Surrogate-model predictions for known or invented materials

Q: What does ML-r2SCAN on a learned potential's paths give for nickel vacancy (V_Ni) diffusion in Ni5Pt6Ga in Cmmm (path: the easiest)?
A: The barrier height for migration is 1.1 eV.

Q: What does ML-r2SCAN on a learned potential's paths give for oxygen vacancy (V_O) diffusion in La5Al3Ti3O18 in P-1 (ion charge: -2, path: the easiest)?
A: The barrier height for migration is 0.6 eV.

Task: estimate the ML-r2SCAN on a learned potential's paths result for gold interstitial migration in TiAu4 in Im-3m (path: the easiest).
Answer: barrier height for migration 0.1 eV

Q: What does ML-r2SCAN on a learned potential's paths give for tin vacancy (V_Sn) diffusion in HfSn in Pnma (path: the easiest)?
A: The barrier height for migration is 0.6 eV.

Task: estimate the ML-r2SCAN on a learned potential's paths result for vanadium vacancy (v_V) diffusion in VFeRhIr in I-4m2 (path: the easiest).
Answer: barrier height for migration 1.7 eV

Task: estimate the ML-r2SCAN on a learned potential's paths result for Si migration by the interstitial mechanism in SnSi2 in P6422 (path: the easiest).
Answer: barrier height for migration 0.5 eV

Q: What does ML-r2SCAN on a learned potential's paths give for scandium vacancy (V_Sc) diffusion in Sc5In2Bi2 in Cmce (path: the easiest)?
A: The barrier height for migration is 1.1 eV.

Task: estimate the ML-r2SCAN on a learned potential's paths result for oxygen vacancy (V_O) diffusion in Cd4IrO6 in R-3c (path: the easiest).
Answer: barrier height for migration 1.2 eV

Q: What does ML-HSE06 on a learned potential's paths give for strontium interstitial migration in orthorhombic antiperovskite Sr3SiO (ion charge: 2, path: the easiest)?
A: The barrier height for migration is 0.2 eV.

Q: What does ML-HSE06 on a learned potential's paths give for oxygen vacancy (V_O) diffusion in MnLa2O4 in Fd-3m (ion charge: -2, path: the easiest)?
A: The barrier height for migration is 0.8 eV.

Task: estimate the ML-r2SCAN on a learned potential's paths result for manganese vacancy (V_Mn) diffusion in MnPt6Cu5 in Cmmm (path: the easiest).
Answer: barrier height for migration 1.7 eV

Q: What does ML-HSE06 on a learned potential's paths give for aluminum vacancy (V_Al) diffusion in Al6InGaSb8 in P-43m (ion charge: 1, path: the easiest)?
A: The barrier height for migration is 1.8 eV.

Task: estimate the ML-r2SCAN on a learned potential's paths result for arsenic interstitial migration in As in P2/m (path: the easiest).
Answer: barrier height for migration 0.2 eV

Task: estimate the ML-r2SCAN on a learned potential's paths result for magnesium interstitial migration in SrMg2Ge2 in I4/mmm (path: the easiest).
Answer: barrier height for migration 0.4 eV

Task: estimate the ML-HSE06 on a learned potential's paths result for Ba migration by the vacancy mechanism in BaSn2O5 in P-1 (charge: 2, path: the easiest).
Answer: barrier height for migration 2.7 eV

Task: estimate the ML-r2SCAN+U on a learned potential's paths result for rubidium interstitial migration in Rb14Mg2O9 in P-3 (ion charge: 1, path: the easiest).
Answer: barrier height for migration 0.4 eV